Machine-learning estimates, not calculations

Task: estimate the estimated HSE06 result for the Zn-Al pair (Zn(C)–Al(Si)) in 4H-silicon carbide.
Answer: E_bind (Al(Si) (q = -1) + Zn(C) (q = 0) ⇌ (Al(Si)–Zn(C)) (q = -1), isolated defects minus complex) 0.46 eV

Q: What does ML-predicted HSE06 give for the Ni-Li pair (Ni(i)–Li(i)) in beta-gallium oxide?
A: The E_bind (Li(i) (q = +1) + Ni(i) (q = +1) ⇌ (Li(i)–Ni(i)) (q = +2), isolated defects minus complex) is -0.31 eV.

Q: What does surrogate HSE06 give for the Fe-S pair (Fe(i)–S(O)) in monoclinic hafnium oxide (P2_1/c, no. 14)?
A: The E_bind (Fermi level at the host's own trapped hole's level, isolated defects minus complex) is -4.91 eV.

Task: estimate the ML-HSE06 result for the Li-Cl pair (Li(Ga)–Cl(N)) in wurtzite gallium nitride (P6_3mc, no. 186).
Answer: E_bind (neutral defects, isolated defects minus complex) 7.26 eV

Task: estimate the ML-estimated HSE06 result for Ta on Ga's site next to interstitial H in zinc-blende GaAs (F-43m).
Answer: E_bind (neutral defects, isolated defects minus complex) 1.42 eV

Q: What does surrogate HSE06 give for the O-Se pair (O(i)–Se(Ge)) in germanium-I?
A: The E_bind (Se(Ge) (q = +2) + O(i) (q = 0) ⇌ (Se(Ge)–O(i)) (q = +2), isolated defects minus complex) is 0.25 eV.

Task: estimate the ML-HSE06 result for the Fe-Zr pair (Fe(i)–Zr(Al)) in θ-alumina.
Answer: E_bind (Zr(Al) (q = +1) + Fe(i) (q = 0) ⇌ (Zr(Al)–Fe(i)) (q = +1), isolated defects minus complex) 0.59 eV